Values estimated by a neural network for possibly hypothetical materials.

crystal & symmetry & method & remark & minimum lattice thermal conductivity [W/mK] \\
\hline
tetragonal DyCuGa$_{3}$ & No. 119 & ML-r²SCAN & probably metallic, and in good metals electrons carry most of the heat & 0.799 \\
hexagonal Ta$_{3}$Se$_{4}$ & No. 176 & ML-r²SCAN & probably metallic, and in good metals electrons carry most of the heat & 0.611 \\
orthorhombic YMg & No. 63 & ML-r²SCAN & probably metallic, and in good metals electrons carry most of the heat & 0.594 \\
triclinic VO(Re$_{2}$O$_{7}$)(ReO$_{4}$) & No. 2 & ML-r2SCAN+rVV10 & - & 0.703 \\